Estimates, from a fitted model

For each compound: ML-estimated heat of formation [eV/atom]; ML-estimated melting point T_m [K]; ML-estimated bulk modulus B [GPa]; ML-estimated tensile modulus [GPa]; ML-estimated shear modulus G [GPa]
CBMo: -0.36 2582 315 540 223
SmOF: -4.2 2456 131 168 65
MnZr2B3: -0.8 2454 203 363 154
CaFeBiCO6: -2.0 1323 106 107 42.1
PtTe3: -0.27 1227 57 75 29.2
Al2PtO4F2: -2.6 1535 141 228 92
HfC0.8964Si0.0996: -1.1 3593 225 404 173
SrGe20Cr2: -0.05 891 76 108 43.2
BaZnGeCl8: -1.7 636 19.8 26.3 10.0
Li2Si5Pb2O13: -2.7 1257 67 100 41.3
TbFe3Br12: -1.0 652 14.3 19.4 7.4
Fe2TeO2: -1.1 1325 76 92 35.9
Gd3BrS4: -2.3 1802 64 78 31.0
CdIr: 0.07 1581 176 161 61
Rb2NaNdCl6: -2.4 1017 19.6 25.5 10.2
V0.9Au0.1: -0.07 1780 176 175 66
Sr2HfO4: -3.5 2649 129 177 72
RbTl3B3F13: -2.8 534 19.0 19.7 7.7
CdI: -0.51 691 20.0 23.1 8.7
LaZn3: -0.36 1172 64 83 31.0
Ga3Ni8: -0.30 1348 170 188 69
MnGe2: -0.07 1030 93 151 60
monoclinic K2Cr2S7 (P21): -0.9 927 21.5 30.9 12.0
TiSi3: -0.45 1595 136 258 110
CrTe3: -0.27 1044 38.9 52 20.9
Cs4Ga3H13: -0.29 533 10.0 14.8 5.9
HoLa: -0.05 1350 35.0 47.3 18.7
YbTe3: -0.9 1235 42.0 54 21.9
Fe3Ge5: -0.09 1125 136 175 69
CeHfF7: -4.2 1306 48.9 74 28.2
AgHgSCl: -0.43 706 26.1 21.4 7.8
ZrTe2Fe: -0.71 1509 45.9 72 27.7